Surrogate-model predictions

Q: What does ML-r²SCAN+rVV10 give for R-3m Bi(01-12) on Pnna SnWO4(010) (remark: this method failed a lab check: work of separation)?
A: The work of separation is 0.3 J/m².

Task: estimate the ML-r²SCAN+rVV10 result for LaBi(100) [Fm-3m] on top of Rb2Se(111) [Fm-3m] (remark: this method failed a lab check: work of separation).
Answer: work of separation 0.3 J/m²

Task: estimate the ML-r²SCAN+rVV10 result for P63/mmc Ti2AlC(0001) on F-43m GaSb(110) (remark: this method failed a lab check: work of separation).
Answer: work of separation 2.8 J/m²

Q: What does ML-r²SCAN+rVV10 give for SrMg2As2(10-11) [P-3m1] on top of BaZnF4(010) [Cmc21]?
A: The work of separation is 0.5 J/m².

Q: What does ML-r²SCAN+rVV10 give for R-3m MoB2(10-11) on P63/m Nb3Se4(11-20)?
A: The work of separation is 1.9 J/m².

Q: What does ML-r²SCAN+rVV10 give for P-3m1 HfSe2(0001) on R-3c NaNO3(0001)?
A: The work of separation is 0.2 J/m².

Q: What does ML-r²SCAN+rVV10 give for Ta(100) [Im-3m] on top of CrSBr(001) [Pmmn] (remark: this method failed a lab check: work of separation)?
A: The work of separation is 0.8 J/m².